# A fitted model's guesses for known or invented materials (not first-principles results)

crystalline Pt3Nb on amorphous ZrO2
functional: ML-DFT (r2SCAN)
remark: a learned potential made the glass
rigid work of separation: 3.10 J/m^2

AlRu/amorphous Al$_2$O$_3$ interface
functional: ML-DFT (r2SCAN)
remark: a learned potential made the glass
rigid work of separation: 1.95 J/m^2

crystalline Mo$_3$ScN$_4$/amorphous ZrO$_2$ interface, with 7 interfacial O atoms per nm²
functional: ML-DFT (r2SCAN)
remark: a learned potential made the glass
rigid work of separation: 3.89 J/m^2

crystalline Ti$_3$HfN$_4$/amorphous HfO$_2$ interface
functional: ML-DFT (r2SCAN)
remark: a learned potential made the glass
rigid work of separation: 2.01 J/m^2

W3Si on amorphous Al2O3
functional: ML-DFT (r2SCAN)
remark: a learned potential made the glass
rigid work of separation: 1.56 J/m^2

Ti$_3$Ni/amorphous HfO$_2$ interface, with 4.5 interfacial O atoms per nm²
functional: ML-DFT (r2SCAN)
remark: a learned potential made the glass
rigid work of separation: 3.86 J/m^2

AlLu/amorphous HfO$_2$ interface
functional: ML-DFT (r2SCAN)
remark: a learned potential made the glass
rigid work of separation: 3.29 J/m^2

crystalline TiN/amorphous HfSiO$_4$ interface
functional: ML-DFT (r2SCAN)
remark: a learned potential made the glass
rigid work of separation: 1.07 J/m^2

Mo$_3$Lu/amorphous Al$_2$O$_3$ interface
functional: ML-DFT (r2SCAN)
remark: a learned potential made the glass
rigid work of separation: 2.92 J/m^2

Ba$_3$Sb/amorphous SiO$_2$ interface
functional: ML-DFT (r2SCAN)
remark: a learned potential made the glass
rigid work of separation: 2.63 J/m^2

TaW on amorphous Al2O3 with 7 O/nm² between them
functional: ML-DFT (r2SCAN)
remark: a learned potential made the glass
rigid work of separation: 1.99 J/m^2

crystalline Ta$_3$MoN$_4$/amorphous HfO$_2$ interface
functional: ML-DFT (r2SCAN)
remark: a learned potential made the glass
rigid work of separation: 1.33 J/m^2